Surrogate-model predictions for possibly hypothetical materials (not calculations):

When Sc₅Si₃ in contact with Si(100), with segregated Li is calculated with ML-r²SCAN, the interface energy is 0.67 J/m².